Approximate values from a learned model for real and hypothetical materials (not calculations):

ML-r2SCAN+rVV10 run on Y2SnSe4 (space group C2/m), at 300 K finished: percentage share of four-phonon interactions in the scattering of heat-conducting phonons = 14.3
ML-r2SCAN meta-GGA run on monoclinic Tb₆CSe₅ (space group C2/m, monoclinic) finished: solar energy absorption of an opaque layer = 53.1 %
ML-r2SCAN+rVV10 run on linarite (PbCu(SO₄)(OH)₂) finished: κL,min = 0.90 W/m-K
ML-r2SCAN meta-GGA run on rhombohedral Sc₁₆Al₃Zn₂GaCu₆Ir₄ (space group R3̄m, rhombohedral) finished: saturation magnetisation μ_0M_s = 0.026 T